ML-r²SCAN gives IrMg4 (211) [No. 229] a work function of 3.54 eV.
ML-r2SCAN+rVV10 predicts that Os(0001) on TaSi2(11−21) (C40 structure) (remark: this method failed a lab check) has an ideal work of separation of 4.90 J/m².
ML-r2SCAN+rVV10 predicts that Li(110) on Si3N4(0001) (β-silicon nitride structure) (remark: this method failed a lab check) has an ideal work of separation of 2.11 J/m².
ML-r²SCAN gives Y4Ni2Ge4Bi [No. 12] a predicted bandgap energy of 0.00 eV.
ML-r²SCAN gives a-La56P24Se20 (remark: a learned potential made the glass) an ε(0) of 22.5.
ML-r²SCAN predicts that CsHg2O2 (10-2) [No. 2] has a surface energy per unit area of 0.20 J/m².
ML-r²SCAN predicts that crystalline Nb3HfN4/a-ZrO2, with 4.5 interfacial O atoms per nm² (remark: a learned potential made the glass) has an unrelaxed W_sep of 4.82 J/m².
ML-r²SCAN gives MgTaRhPt [No. 216] a plasma energy ħω_p of 4.60 eV.
ML-r²SCAN predicts that Rh and Pt on each other's sites in LaPt2Rh [P6222] (charge: 0) has an energy required to interchange two atoms on nearby lattice sites of 0.24 eV.
ML-r2SCAN+rVV10 predicts that β-ThCl4(001) on a hexagonal AcBr3(10-11) substrate (remark: this method failed a lab check) has an ideal work of separation of 0.39 J/m².
an ML model of the study of adsorption in HSE06 (starting from r2SCAN's structures) predicts that NiSb8Pt3 (121) [No. 72] has a ΔE_ads(NH3) at the HSE06 level of -0.81 eV.
ML-r2SCAN with hybrid band edges predicts that the a-As2O5–InGaAs2 interface (remark: a learned potential made the glass; this method failed a lab check) has a CBM of the insulator relative to the semiconductor of 1.80 eV.
ML-r²SCAN predicts that K on GaP(100) has an interface energy of 0.06 J/m².
ML-r2SCAN+U gives Mg3MnNi4F16 (100) [No. 35] an ionization energy of 6.98 eV.
ML-r2SCAN+rVV10 predicts that Rb3AgS2 [R-3c] has a shear modulus of 7.1 GPa.
an ML model of the study of a defect (r2SCAN, against HSE06's band edges) gives a substitutional Ir impurity at the vanadium site in BaV8O21 [No. 2] (remark: further charges may be stable) a ΔEf of the defect at midgap under optimal growth conditions for its formation of 1.48 eV.